Estimates from a network trained on simulations for materials that may not exist.

the tantalum carbide (100)/1L-SnSe contact was studied in ML-r2SCAN+rVV10 with HSE06 band edges (remark: this method failed a lab check), where its n-type Schottky barrier equals 0.36 eV.
the β-In₀.₂₅Ga₁.₇₅O₃/β-Al₀.₇₅In₀.₅Ga₀.₇₅O₃ interface, strained to β-In₀.₂₅Ga₁.₇₅O₃ (−201) was studied in an ML model of a dielectric-dependent hybrid with spin–orbit coupling (remark: this method failed a lab check), where its barrier height for electrons going from the first layer to the second layer equals 0.31 eV.